Neural-network predictions

glassy Si₂₅.₆Ta₅.₉Sr₁.₃O₆₇.₂ by an ML model of a learned potential => density 3.2 g/cm³
GaN(10-10)–ScAu interface by ML-r²SCAN with HSE06 band edges (remark: this method failed a lab check) => electron barrier 0.6 eV
FeCo(110) on top of LaInO₃(001) by ML-r²SCAN+rVV10 with HSE06 band edges (remark: this method failed a lab check) => electron barrier 1.2 eV
Bi₂BeS₄ in C2/m, no. 12 by ML-r²SCAN and r²SCAN+rVV10 => static permittivity 39